Estimated by a model fitted to DFT

* cubic Ge(110) with a tetragonal Cu2CdGeSe4(103) overlayer: estimated r2SCAN+rVV10 separation work 1.23 J/m²
* tetragonal Pd4S(110) with an AlB2-type ThNi2(0001) overlayer: estimated r2SCAN+rVV10 separation work 4.05 J/m²